Rough figures, taken from calculations and perturbed at random

We ran approximate hybrid DFT (HSE06) on diffusion of Si-site Ge via Si vacancies in 3C-SiC (space group F-43m, #216) (q=0, unpaired electrons: 2) and found that its migration barrier in all three dimensions is 5.26 eV.

We ran approximate hybrid DFT (HSE06) on interstitial Cr (Cr_{i}) diffusion in orthorhombic Si2N2O (space group Cmc21, #36) (q=+1, unpaired electrons: 5) and found that its migration barrier along [0 0 1] is 0.28 eV.

When the Zn_{Ga}–V_{Ga} center in monoclinic InGaZnO4 (space group P2/m, #10) (an ordered alloy) is calculated with approximate hybrid DFT (HSE06) (remark: Zn_Ga–v_Ga(+1) can rearrange into a lower defect; the host may rearrange around Zn_Ga–v_Ga(+1); the host may rearrange around v_Ga(0); v_Ga can rearrange into a lower defect), the binding energy Eb for (Zn_{Ga}-V_{Ga}) (q = +1) from Zn_{Ga} (q = +1) + V_{Ga} (q = 0) (isolated defects minus complex) is 1.67 eV.

We ran approximate hybrid DFT (HSE06) on the Ca_{Ga}–Li_{Ga} center in hexagonal GaN (remark: the host may rearrange around Ca_Ga–Li_Ga(0)) and found that its binding energy Eb for (Ca_{Ga}-Li_{Ga}) (q = 0) from Ca_{Ga} (q = 0) + Li_{Ga} (q = 0) (isolated defects minus complex) is 1.65 eV.

When the C_{O}–N_{O} center in ferroelectric orthorhombic HfO2 is calculated with approximate hybrid DFT (HSE06), the (+3/+1) CTL above the VBM is 2.29 eV.

We ran approximate hybrid DFT (HSE06) on the Ca_{Zr}–H_{i} center in m-ZrO2 (remark: the host may rearrange around Ca_Zr(0)) and found that its binding energy Eb for neutral defects (isolated defects minus complex) is 4.14 eV.

When Si on Sn's site in rutile SnO2 (space group P42/mnm) is calculated with approximate hybrid DFT (HSE06), the (+1/0) CTL below the CBM is 2.1 eV.

We ran approximate hybrid DFT (HSE06) on the Ge_{Ga}–In_{Ga} center in monoclinic Ga2O3 and found that its binding energy Eb for Fermi level at the host's own trapped hole's level (isolated defects minus complex) is 0.13 eV.